Properties predicted by machine learning (not first-principles results)

We ran ML-r2SCAN on N₂STh₂ (space group P3̄m1) and found that its ab-plane effective electron mass is 0.56 m0.